Estimated by a model fitted to DFT

At the ML-estimated r2SCAN level, the Ba interstitial carrying total charge +2 in hexagonal La2O3 shows a migration barrier of 1.31 eV.

At the ML-estimated HSE06 level, the Cr interstitial in charge state +2 in C [Fd-3m] (diamond-cubic) shows a diffusion barrier of 2.42 eV.

According to surrogate HSE06, interstitial Ti atoms [+1] in InGaAs2 (ordered zinc-blende) has an activation energy for migration of 1.01 eV.

According to estimated HSE06, Hf in interstitial configuration with charge 0 in bixbyite Sc2O3 has a migration energy of 2.1 eV.

According to ML-estimated r²SCAN, vanadium migration by the interstitial mechanism in GaAs [F-43m] (zinc-blende, charge 0) has a migration barrier of 1.11 eV.

According to ML-predicted r2SCAN, the +1 state of diffusing Sc interstitials in InP [F-43m] (zinc-blende) has a migration barrier of 1.21 eV.

At the ML-r2SCAN level, W in interstitial configuration in the +2 charge state in Cu2O (cuprite) shows a kinetic barrier to long-range diffusion of 1 eV.

At the ML-estimated HSE06 level, the +5 state of the interstitial As atom in Y2O3 [Ia-3] (bixbyite) shows a migration barrier of 2.11 eV.

At the ML-estimated r2SCAN level, Al atom at an interstitial site, q = +3 in ZnTe (zinc-blende) shows a kinetic barrier to long-range diffusion of 1.06 eV.

At the ML-r2SCAN level, As_i, q = -1 in TiO2 (anatase) shows a hopping barrier for long-range diffusion of 1.2 eV.

According to surrogate r2SCAN, interstitial niobium diffusion in Si [Fd-3m] (diamond-cubic, charge +1) has a hopping barrier for long-range diffusion of 2.02 eV.

At the estimated HSE06 level, mobile interstitial Y [+3] in GaSb (zinc-blende) shows a migration barrier of 1.46 eV.

At the ML-estimated r2SCAN level, the interstitial Cu atom [+2] in Al2O3 [C2/m] (θ-phase) shows a migration barrier of 0.35 eV.

According to ML-estimated r2SCAN, the interstitial Cr atom in the +2 charge state in HfO2 [Pca21] (polar orthorhombic) has a kinetic barrier to long-range diffusion of 2.64 eV.

According to ML-r2SCAN, Co-site Ni with an adjacent Co vacancy in CoSi2 [Fm-3m] (fluorite-type) has a migration energy of 2.56 eV.

At the ML-predicted r2SCAN level, Bi_int with charge +1 in YOF (rhombohedral) shows a migration barrier of 1.55 eV.